| compound | symmetry | system | theory | remark | result |
|---|---|---|---|---|---|
| NaCeSiS4(10-2) surface | P21/m | - | ML-r²SCAN | - | surface formation energy 0.27 J/m2 |
| La3AlBRh2O3 | Amm2 | neutral O vacancy defect (Vac_O), O-rich | ML-PBEsol | - | defect formation enthalpy ΔHf 5.73 eV |
| K2SnI4Cl2 | I-42m | - | ML-r2SCAN+rVV10 | - | heat of formation -1.23 eV atom⁻¹ |
| ordered In0.25Al0.75N(10-11) surface | R3m | - | ML-r²SCAN | - | valence band maximum below the vacuum level 5.15 eV |
| TiNb3 | R3m | - | ML-r²SCAN | - | resistivity ρ at 300 K 65 μΩ-cm |
| ZrB12H12 | C2/c | - | ML-r²SCAN | - | direction-averaged phonon thermal conductivity of the isotopically pure crystal at 300 K from the Boltzmann transport equation with r2SCAN 1.80 W/mK |
| CrNi9Si2 | P4/mmm | - | ML-r²SCAN | - | estimated energy gap 0.00 eV |
| YF3(010) (β-YF3 structure)/Fe(110) interface | - | - | ML-r2SCAN+rVV10 with HSE06 band edges | - | electron barrier height 3.59 eV |
| ZnCr3CuO8 | Cm | - | ML-r2SCAN+U | - | G 60 GPa |
| Mo(V) alloy at 450 K | - | - | ML-r²SCAN | - | grain-boundary segregation free energy ΔG_seg -0.03 eV |
| Cu6Sn2N | Fm-3m | - | ML-r²SCAN | - | Drude plasma energy ħΩ_p 5.71 eV |
| amorphous Y0.28Zr0.27Hf0.24Zn0.21O1.65 | - | - | ML-r2SCAN+rVV10 | a learned potential made the glass | mass density ρm 6.50 g/cm3 |
| Y0.5Bi0.5Al0.25In0.75O3/SrZrO3 on Ba0.5Pb0.5Zr0.5Sn0.5O3(001) | - | - | an ML model of a dielectric-dependent hybrid with spin–orbit coupling | this method failed a lab check | valence-band edge of Y0.5Bi0.5Al0.25In0.75O3 above that of SrZrO3 1.14 eV |
| Tm6Pd2Al(114) surface | Immm | - | ML-r²SCAN | - | work function Φ 3.41 eV |
| P16H16BeI2O3 | P-1 | - | ML-r2SCAN+rVV10 | - | hole mass 5.3 m_0 |
| Sb7RhSe12 | C2 | - | ML-LDA | - | G 18.3 GPa |